compound	functional	remark	metal gate effective work function [eV]
MgTi on amorphous Al2O3	ML-r2SCAN	a learned potential made the glass; this method failed a lab check	3.43